Rough figures, taken from calculations and perturbed at random.

The approximate r2SCAN number for the lowest energy found at a separation of 3.86 Å relative to the nearest-neighbor pair (charge state +2) of Cl on O's site next to Ge on Al's site in alpha-Al2O3 (R-3c) is -0.2 eV.
As for Si incorporated on Al or Ga sites at the Al0.25Ga0.75As/GaAs(001) heterojunction interface (incorporated dose: 1.56x10^14 at/cm2), the energy of segregation to the interface from within Al0.25Ga0.75As with approximate r2SCAN comes out at -0.01 eV.
What does approximate HSE06 give for the (5+/1+) charge transition level below the CBM of the (P_N–C_Ga) defect complex in wurtzite GaN (P63mc) (remark: C_Ga–P_N(+5) may not be converged; C_Ga–P_N(+1) can rearrange into a lower defect; C_Ga–P_N can rearrange into a lower defect)? 2.82 eV.
In approximate r2SCAN+rVV10 with HSE06 band edges, the band offset CBM(ScVO4) − CBM(AlGaAs2) associated with I41/amd ScVO4(101) grown on P-4m2 AlGaAs2(112) [zincblende (110)] is about -0.99 eV.
Approximate r2SCAN predicts the three-dimensional migration energy for vacancy-assisted diffusion of substitutional scandium on zinc sites in zincblende ZnTe (singly negative) to be about 1.26 eV.
Our approximate HSE06 estimate of the highest transition-state energy among solute hops for vacancy-assisted diffusion of substitutional aluminum on cadmium sites in zincblende CdTe (singly negative) is 1.0 eV.
Approximate dielectric-dependent hybrid with spin–orbit coupling band offset VBM(PbHfO3) − VBM(Sr0.5Pb0.5ZrO3) for PbHfO3/Sr0.5Pb0.5ZrO3 on PbHfO3(001): about -0.14 eV.
Note on the (N_i–Ge_Ga) defect complex in wurtzite GaN (P63mc): binding energy of the complex (Ge_Ga¹⁺ + N_i⁰ → (Ge_Ga–N_i)¹⁺, isolated defects minus complex) with approximate HSE06 is about -0.32 eV.
At the approximate r2SCAN level, the lowest energy found at a separation of 4.87 Å relative to the nearest-neighbor pair (charge state 0) for the (W_Hf–C_O) defect complex in m-HfO2 (remark: C_O–W_Hf can rearrange into a lower defect) is 3.41 eV.
The value we adopt for the approximate r2SCAN+rVV10 with HSE06 band edges band offset CBM(MgI2) − CBM(Mo0.5W0.5Se2) of a vertical MgI2/Mo0.5W0.5Se2 heterostructure of monolayers is 0.97 eV.
